Machine-learning estimates, not calculations

- I-43d Bi4Si3O12(110) on Ia-3 Ho2O3(110): ML-estimated r2SCAN+rVV10 ideal work of separation (W_sep) 1.5 J/m^2
- TaSb₂(001) [C2/m] on top of Y₂BiO₂(103) [I4/mmm]: ML-estimated r2SCAN+rVV10 ideal work of separation (W_sep) 1.6 J/m^2
- MgB₂(10-10) [P6/mmm] on top of MoSi₂(101) [I4/mmm]: ML-estimated r2SCAN+rVV10 ideal work of separation (W_sep) 3.7 J/m^2
- Ti₃B₄(001) [Immm] on top of InAs(110) [F-43m]: ML-estimated r2SCAN+rVV10 (remark: this method failed a lab check: work of separation) ideal work of separation (W_sep) 2 J/m^2
- CdSnP₂(110) [I-42d] on top of NaInSe₂(11-20) [R-3m]: ML-estimated r2SCAN+rVV10 ideal work of separation (W_sep) 1 J/m^2
- Im-3m Li(110) on P4/mbm Mo3B2(201): ML-estimated r2SCAN+rVV10 ideal work of separation (W_sep) 2.4 J/m^2
- V(100) [Im-3m] on top of Cr₂AlC(10-10) [P6₃/mmc]: ML-estimated r2SCAN+rVV10 ideal work of separation (W_sep) 3.7 J/m^2
- SrGa₂Te₄(010) [Cccm] on top of RuSb₂(010) [Pnnm]: ML-estimated r2SCAN+rVV10 ideal work of separation (W_sep) 0.4 J/m^2